{"compound": "B1 Se1", "space_group": "R-3m", "method": "ML-r2SCAN+rVV10 and r2SCAN", "wavenumber of the most intense infrared band [cm⁻¹]": 573}
{"compound": "MgGa2Te3Se", "space_group": "P1", "method": "ML-r2SCAN+rVV10 and r2SCAN", "wavenumber of the most intense infrared band [cm⁻¹]": 253}
{"compound": "β-KBiP2Se6", "method": "ML-r2SCAN+rVV10 and r2SCAN", "wavenumber of the most intense infrared band [cm⁻¹]": 460}
{"compound": "MnGeO4", "space_group": "Cmmm", "method": "ML-r2SCAN+U and HSE06", "wavenumber of the most intense infrared band [cm⁻¹]": 508}
{"compound": "Al1 La1 O6 Te1", "space_group": "P312", "method": "ML-r2SCAN+U", "wavenumber of the most intense infrared band [cm⁻¹]": 521}
{"compound": "thallium vanadium sulfide TlV2S4", "space_group": "Imm2", "method": "ML-r2SCAN+rVV10 and r2SCAN", "wavenumber of the most intense infrared band [cm⁻¹]": 316}
{"compound": "bismuth zirconium niobium oxide BiZr2NbO8", "space_group": "P-1", "method": "ML-r2SCAN meta-GGA", "wavenumber of the most intense infrared band [cm⁻¹]": 369}
{"compound": "yttrium gallium rhodium oxide YGa3Rh4O12", "space_group": "P63/mmc", "method": "ML-r2SCAN meta-GGA", "wavenumber of the most intense infrared band [cm⁻¹]": 527}
{"compound": "sodium chromium gold oxide Na4CrAuO5", "space_group": "Cmcm", "method": "ML-r2SCAN+U and HSE06", "wavenumber of the most intense infrared band [cm⁻¹]": 620}
{"compound": "copper indium fluoride CuInF5", "space_group": "C2/c", "method": "ML-PBEsol+U", "wavenumber of the most intense infrared band [cm⁻¹]": 516}
{"compound": "cesium sodium iron oxide Cs2Na3FeO4", "space_group": "P21/c", "method": "ML-r2SCAN+U and HSE06", "wavenumber of the most intense infrared band [cm⁻¹]": 518}
{"compound": "cadmium bromide CdBr", "space_group": "F-43m", "method": "ML-r2SCAN meta-GGA", "wavenumber of the most intense infrared band [cm⁻¹]": 119}
{"compound": "magnesium zirconium oxide Mg3Zr2O7", "space_group": "Cmc21", "method": "ML-r2SCAN meta-GGA", "wavenumber of the most intense infrared band [cm⁻¹]": 343}
{"compound": "RbBe2V3O10", "space_group": "C2/c", "method": "ML-r2SCAN meta-GGA", "wavenumber of the most intense infrared band [cm⁻¹]": 786}
{"compound": "Ag2 Ca1 S3 Se1 Si1", "space_group": "P1", "method": "ML-r2SCAN meta-GGA", "wavenumber of the most intense infrared band [cm⁻¹]": 489}
{"compound": "Li1 O5 P1 Ti1", "space_group": "P-1", "method": "ML-r2SCAN meta-GGA", "wavenumber of the most intense infrared band [cm⁻¹]": 856}
{"compound": "Ge1 K2 S2 Se2 Zn1", "space_group": "Pmn21", "method": "ML-r2SCAN meta-GGA", "wavenumber of the most intense infrared band [cm⁻¹]": 305}
{"compound": "F19 Sb3 Zn1 Zr1", "space_group": "Pbcm", "method": "ML-r2SCAN+rVV10 and r2SCAN", "wavenumber of the most intense infrared band [cm⁻¹]": 529}
{"compound": "Be5Te4O", "space_group": "Immm", "method": "ML-r2SCAN meta-GGA", "wavenumber of the most intense infrared band [cm⁻¹]": 557}
{"compound": "Ga2SiGeSe2", "space_group": "P-3m1", "method": "ML-r2SCAN+rVV10 and r2SCAN", "wavenumber of the most intense infrared band [cm⁻¹]": 290}
{"compound": "silver mercury gallium sulfide AgHg2GaS4", "space_group": "Pmn21", "method": "ML-r2SCAN meta-GGA", "wavenumber of the most intense infrared band [cm⁻¹]": 269}
{"compound": "calcium indium telluride CaIn2Te4", "space_group": "P4/nbm", "method": "ML-r2SCAN+rVV10 and r2SCAN", "wavenumber of the most intense infrared band [cm⁻¹]": 137}
{"compound": "B3 Ba1 O6 Rb1", "space_group": "P6322", "method": "ML-PBEsol+U", "wavenumber of the most intense infrared band [cm⁻¹]": 1311}
{"compound": "strontium calcium gallium selenide Sr4Ca2Ga6Se15", "space_group": "Pmn21", "method": "ML-r2SCAN meta-GGA", "wavenumber of the most intense infrared band [cm⁻¹]": 212}
{"compound": "LaY3O6", "space_group": "R3m", "method": "ML-r2SCAN meta-GGA", "wavenumber of the most intense infrared band [cm⁻¹]": 290}
{"compound": "Na2SnCl6", "space_group": "P21/c", "method": "ML-r2SCAN+rVV10 and r2SCAN", "wavenumber of the most intense infrared band [cm⁻¹]": 272}
{"compound": "Sr2VO4Cl", "space_group": "Pbcm", "method": "ML-r2SCAN meta-GGA", "wavenumber of the most intense infrared band [cm⁻¹]": 818}
{"compound": "lanthanum silver indium fluoride LaAg2InF8", "space_group": "P2/m", "method": "ML-PBEsol+U", "wavenumber of the most intense infrared band [cm⁻¹]": 303}
{"compound": "As2 Se4 Si1", "space_group": "P42/m", "method": "ML-r2SCAN+rVV10 and r2SCAN", "wavenumber of the most intense infrared band [cm⁻¹]": 369}
{"compound": "magnesium chromium fluoride MgCrF5", "space_group": "C2/c", "method": "ML-r2SCAN+U and HSE06", "wavenumber of the most intense infrared band [cm⁻¹]": 591}
{"compound": "bismuth iron vanadium oxide BiFeVO5", "space_group": "P-1", "method": "ML-r2SCAN+U and HSE06", "wavenumber of the most intense infrared band [cm⁻¹]": 722}
{"compound": "Mo1 O3 Se1 W1", "space_group": "P-6m2", "method": "ML-r2SCAN+rVV10 and r2SCAN", "wavenumber of the most intense infrared band [cm⁻¹]": 527}